ML-r²SCAN predicts that the (1 0 0) facet of RhPtAgIn [F-43m, #216] has a specific surface energy of 1.7 J m⁻².